Estimates from a network trained on simulations for possibly hypothetical materials:

We ran ML-r2SCAN+rVV10 on trigonal BaMg₂P₂ (0001) on tetragonal AlInP₂ (100) [zincblende (110)] (remark: this method failed a lab check) and found that its work per unit area to separate the interface into two free surfaces is 1.00 J/m2.

When cubic Ba₂MgWO₆ (110) on cubic CaF₂ (110), coincidence cell 2 is calculated with ML-r2SCAN+rVV10 (remark: this method failed a lab check), the work per unit area to separate the interface into two free surfaces is 0.89 J/m2.